Rough figures, taken from calculations and perturbed at random.

The approximate r²SCAN number for the ΔE_seg (bulk Ge → interface) of carbon occupying Ge or Si lattice sites at the interface of germanium on (110)-oriented silicon (0.8×10¹⁴ per cm²) is about -0.31 eV.
The short answer is that the approximate r²SCAN ΔE_seg (bulk Si → interface) for Si0.5Ge0.5 on (111) Si with Se substitution for either Ge or Si at the interface (0.65×10¹⁴ per cm²) (remark: the alloy is an ordered stand-in) is about 0.06 eV.
The approximate HSE06 result for the bulk-to-interface segregation energy ΔE_seg (AlN bulk reference) of substitutional Sc on the Al or Ga site at the AlN/GaN(0001) heterointerface (2.85×10¹⁴ per cm²) is about 0.1 eV.
The approximate r²SCAN functional places the ΔE_seg (bulk Si → interface) for Si0.5Ge0.5 on (001) Si with P substitution for either Ge or Si at the interface (1.69×10¹⁴ per cm²) (remark: the alloy is an ordered stand-in) at 0.0 eV.
The table lists the approximate r²SCAN bulk-to-interface segregation energy ΔE_seg (Si0.5Ge0.5 bulk reference) for P in place of Ge or Si at the interface of Si0.5Ge0.5 on Ge(001) (0.78×10¹⁴ per cm²) (remark: the alloy is an ordered stand-in) as about 0.14 eV.
For substitutional Cd on the Al or Ga site at the Al0.5Ga0.5As/GaAs(001) heterointerface (1.56×10¹⁴ per cm²), the bulk-to-interface segregation energy ΔE_seg (Al0.5Ga0.5As bulk reference) expected from approximate r²SCAN is about -0.1 eV.
For Si0.5Ge0.5 on (001) Si with Pb substitution for either Ge or Si at the interface (0.84×10¹⁴ per cm²) (remark: the alloy is an ordered stand-in), we find the approximate r²SCAN ΔE_seg (bulk Si → interface) to be 0.01 eV.
Approximate r²SCAN ΔE_seg (bulk Si → interface) for indium occupying Ge or Si lattice sites at the interface of germanium on (110)-oriented silicon (1.59×10¹⁴ per cm²): about -0.47 eV.
The approximate r²SCAN bulk-to-interface segregation energy ΔE_seg (Si0.5Ge0.5 bulk reference) for Si0.5Ge0.5 on (001) Si with In substitution for either Ge or Si at the interface (1.69×10¹⁴ per cm²) (remark: the alloy is an ordered stand-in) is about 0.0 eV.
Method: approximate r²SCAN; property: ΔE_seg (bulk Ge → interface); structure: indium occupying Ge or Si lattice sites at the interface of germanium on (001)-oriented silicon (1.69×10¹⁴ per cm²); value: 0.12 eV.
Within approximate r²SCAN, the ΔE_seg (bulk Si → interface) for interfacial Cl_i in Si0.75Ge0.25/Si(001) (1.69×10¹⁴ per cm²) (remark: the alloy is an ordered stand-in) comes to about 0.0 eV.
